a-SiAsSe (atomic ratio Si:As:Se = 12:38:50)
functional: ML-r2SCAN+D3
remark: a learned potential made the glass
predicted energy gap excluding band tails: 1.81 eV

a-Al–Hf–Zr–O (15.8 at.% Al, 14.4 at.% Hf, 5.8 at.% Zr and 64 at.% O)
functional: ML-DFT-r2SCAN
remark: a learned potential made the glass
static relative permittivity: 15.4